formula & symmetry & functional & remark & result \\
\hline
Ru (0001) on a Mo2C (101) substrate & - & ML-r2SCAN+rVV10 & this method failed a lab check & work of separation 4.55 J/m² \\
PtNi2S & I4/mmm & ML-r2SCAN meta-GGA & without LO-TO splitting & highest zone-center phonon 372 cm⁻¹ \\